{"compound": "CuNbO3", "space_group": "R-3, #148", "method": "ML-DFT-r2SCAN", "remark": "without LO-TO splitting", "maximum zone-center phonon frequency (no LO-TO splitting) [cm⁻¹]": 747}
{"compound": "NiMoF6", "space_group": "R-3, #148", "method": "ML-r2SCAN+U", "remark": "without LO-TO splitting", "maximum zone-center phonon frequency (no LO-TO splitting) [cm⁻¹]": 633}
{"compound": "CaCo2SiGe", "space_group": "P-62m, #189", "method": "ML-DFT-r2SCAN", "remark": "without LO-TO splitting", "maximum zone-center phonon frequency (no LO-TO splitting) [cm⁻¹]": 366}
{"compound": "SrMnF4", "space_group": "I4/mcm, #140", "method": "ML-DFT-r2SCAN", "remark": "without LO-TO splitting", "maximum zone-center phonon frequency (no LO-TO splitting) [cm⁻¹]": 435}
{"compound": "NaTlSrF6", "space_group": "P-31c, #163", "method": "ML-DFT-r2SCAN", "remark": "without LO-TO splitting", "maximum zone-center phonon frequency (no LO-TO splitting) [cm⁻¹]": 461}
{"compound": "Zn3P2O6", "space_group": "Pbam, #55", "method": "ML-DFT-r2SCAN", "remark": "without LO-TO splitting", "maximum zone-center phonon frequency (no LO-TO splitting) [cm⁻¹]": 1110}
{"compound": "La4RuAg2", "space_group": "C2/m, #12", "method": "ML-DFT-r2SCAN", "remark": "without LO-TO splitting", "maximum zone-center phonon frequency (no LO-TO splitting) [cm⁻¹]": 148}
{"compound": "thallium(I) borohydride", "space_group": "F-43m, #216", "method": "ML-r2SCAN0", "remark": "without LO-TO splitting", "maximum zone-center phonon frequency (no LO-TO splitting) [cm⁻¹]": 2466}